Estimated by a model fitted to DFT

crystal  case  theory  remark  +1/0 level, VBM-referenced [eV]
monoclinic HfO2  F_i-Li_i pair  ML-predicted HSE06  shallow levels aren't counted  1.04